Note: every value here is a machine-learned estimate of the named method's result; none was calculated or measured. Some random noise has been added.

With exchange and correlation described by ML-r2SCAN+rVV10, the work of separation after relaxation for the interface between Rh(111) and IrO2(101) (rutile structure) containing 1.0e15 Cl atoms per square centimetre (remark: this method has passed no lab check, and failed one on pairs that react) is about 0.7 J/m².
[ML-HSE06] The binding energy for the W_i defect adjacent to Sr substituting for Ge in SiGe, ordered as zinc blende (the real alloy is random) (remark: all defects neutral) is 2.3 eV.
The pairwise binding energy that ML-HSE06 assigns to an extra Pt atom between lattice sites directly beside Ni at a site normally held by Si in silicon (remark: all defects neutral) is 1.9 eV.
Q: What is the ML-r2SCAN+rVV10 relaxed adhesion energy (work per area to split the interface, minimized over which surface keeps the impurity) for the Cu3Au(111)/rutile-type TiO2(110) boundary decorated with H at an areal density of 13.6 nm^-2 (remark: this method failed a lab check: a work of adhesion's change between two substrates)? A: about 0.9 J/m².
For reference, the ML-HSE06 binding energy (cost of moving the two defects far apart, all species neutral) for the nearest-neighbour configuration of the Co interstitial and a single Y vacancy in Y2O3 is about 8.35 eV.
Using ML-r2SCAN, we find that the relaxed separation work for the Cu(001)-on-MgB2(10-11) (aluminium diboride structure) interface carrying Cl at a coverage of 0.46 ML (remark: not checked against measurements) is about 0.04 J/m².
For the vanadium interstitial in the first coordination shell of the H_O substitutional defect in θ-Al2O3, we find the ML-HSE06 complex binding energy (sum of the two neutral formation energies minus that of the neutral pair) to be about 2.6 eV.
Within the ML-HSE06 approximation, the interstitial trapping energy for a vacancy decorated with one Mg on adjacent substitutional sites in germanium with one vanadium atom in an interstitial position attached (remark: all defects neutral) takes the value 2.4 eV.
With exchange and correlation described by ML-HSE06, the pair binding strength (energy by which the neutral pair lies below its separate neutral constituents) for one Pd atom in place of a host Zn atom next to one Ru atom in an interstitial position in wurtzite ZnO is about 2.98 eV.
With the ML-HSE06 functional, the binding energy (energy released when two neutral defects form a neutral pair) for HfO2 (P21/c) with one W atom in an interstitial position sitting right next to one Ni atom in an interstitial position works out to about 0.0 eV.
The ML-r2SCAN number for the relaxed separation work of FeB-type HfSi(210) covered first with B impurities at 5.7e14 cm⁻² and then with Al3Sc(111) (remark: not checked against measurements) is 2.5 J/m2.
Evaluating the neutral-interstitial binding energy for the complex formed when O at an interstitial site joins a cluster of four In substituted next to a vacancy in germanium with ML-HSE06 gives 2.51 eV.
Evaluating the relaxed separation energy per unit area for rutile-type MgF2(110) coated with Al(111), with 11.4 atoms/nm² of N at the boundary (remark: this method failed a lab check: a work of adhesion's change between two substrates) with ML-r2SCAN+rVV10 gives about 1.0 J/m2.
For a system consisting of the Sb(0001)/C-ended ζ-Fe2N-type W2C(110) junction incorporating 1/2 ML of O (remark: this method has passed no lab check, and failed one on pairs that react), the ML-r2SCAN+rVV10 relaxed film-substrate work of separation is 0.9 J/m².
The value we adopt for the ML-r2SCAN bulk-to-interface transfer energy (dopant energy at the best interface site minus that in the semiconductor) of Al on the Si sublattice at the interface between NbGe2 and Si(001) (remark: an idealized interface) is -1.3 eV.
In this work, the attachment energy (one extra neutral interstitial joining a neutral cluster, positive if bound) for the Ti_i defect trapped by the vacancy-dopant cluster Be4V in silicon at the ML-HSE06 level is 2.2 eV.
